# Neural-network predictions for possibly hypothetical materials

compound; space group; theory; result
As2Ge; P-62m; ML-DFT-r2SCAN; average linear thermal expansion coefficient at 300 K 11.3 ×10⁻⁶ K⁻¹
Mo2GaC; P63/mmc; ML-DFT-r2SCAN; average linear thermal expansion coefficient at 300 K 7.9 ×10⁻⁶ K⁻¹
Te5Be4Ge; P4/mmm; ML-r2SCAN, quasi-harmonic to first order; direction-averaged linear expansion coefficient α_L(300 K) computed with the r2SCAN functional 12.9 ×10⁻⁶ K⁻¹
Cu2TaScO6; P-1; ML-r2SCAN+rVV10, quasi-harmonic to first order; direction-averaged linear expansion coefficient α_L(300 K) computed with the r2SCAN functional 6.1 ×10⁻⁶ K⁻¹
ZrO12; Fm-3m; ML-DFT-r2SCAN; average linear thermal expansion coefficient at 300 K 30.9 ×10⁻⁶ K⁻¹
Pd4SrSb12; Im-3; ML-DFT-r2SCAN; average linear thermal expansion coefficient at 300 K 12.8 ×10⁻⁶ K⁻¹
AlLaCaO4; P212121; ML-DFT-r2SCAN; average linear thermal expansion coefficient at 300 K 10.2 ×10⁻⁶ K⁻¹
SrTa4Se11; P6322; ML-DFT-r2SCAN; average linear thermal expansion coefficient at 300 K 11.6 ×10⁻⁶ K⁻¹
K2Sn(OH)6; R-3; ML-r2SCAN+rVV10, quasi-harmonic to first order; direction-averaged linear expansion coefficient α_L(300 K) computed with the r2SCAN functional 25.9 ×10⁻⁶ K⁻¹
Mg3Y2Ca20N5; Cmcm; ML-DFT-r2SCAN; average linear thermal expansion coefficient at 300 K 15.7 ×10⁻⁶ K⁻¹
Zn4SeS3; P-43m; ML-DFT-r2SCAN; average linear thermal expansion coefficient at 300 K 7.5 ×10⁻⁶ K⁻¹
Th4YN5; R-3m; ML-r2SCAN, quasi-harmonic to first order; direction-averaged linear expansion coefficient α_L(300 K) computed with the r2SCAN functional 7.3 ×10⁻⁶ K⁻¹
Ru4BaSb12; Im-3; ML-DFT-r2SCAN; average linear thermal expansion coefficient at 300 K 8.9 ×10⁻⁶ K⁻¹
MnMgSi2O6; C2/c; ML-r2SCAN+U; average linear thermal expansion coefficient at 300 K 9.0 ×10⁻⁶ K⁻¹
CuY2CsS4; Cmcm; ML-DFT-r2SCAN; average linear thermal expansion coefficient at 300 K 13.9 ×10⁻⁶ K⁻¹
YTi3Nb7SnP3; Pm-3; ML-r2SCAN, quasi-harmonic to first order; direction-averaged linear expansion coefficient α_L(300 K) computed with the r2SCAN functional 7.8 ×10⁻⁶ K⁻¹